Estimates, from a fitted model

For each compound: ML-estimated band gap [electron volts]; ML-estimated high-frequency dielectric constant; ML-estimated Debye temperature [K]; ML-estimated incompressibility [gigapascals]; ML-estimated thermal conductivity [W/(m K)]
Ag₂ZnSnTe₃.₂Se₀.₈: 0.78 9.9 170 40.5 0.63
B₂FeLi₃O₆: 2.9 3.00 600 82 4.37
CdAg₃.₄Cu₀.₆Ge₂S₇: 1.9 6.3 230 58 0.429
KErSe₀.₃S₁.₇: 3.6 4.57 280 47.5 2.62
CaNb₄O₁₁: 3.7 5.1 450 167 2.46
Mg0.7Cd0.3Te: 2.7 5.5 180 39.1 2.12
LiIn(SO₄)₂: 5.2 2.64 380 39.7 2.58
Cs4RbHf2I13: 2.6 3.73 100 11.5 0.373
Pb0.2Sn0.8Te0.55Se0.35S0.1: 0.29 27.6 190 41.2 0.54
Na₃Sb₀.₁Bi₀.₉: 0.21 10.1 200 21.1 1.25
Ba₆Yb₂Zr₄O₁₇: 4.0 4.09 430 133 3.22
La1.2Nd0.8CoTiO6: 1.6 4.90 460 156 1.87
Mn₀.₉₈Ge₀.₀₂O₂: 1.0 8.6 670 197 16.7
CdZn₄S₄Se: 3.0 5.3 290 71 3.91
RbPbBr₂.₂₄Cl₀.₇₆: 2.6 3.82 130 16.3 0.316
BaSr₂Cu₃RuO₈: 0.8 6.7 390 113 2.06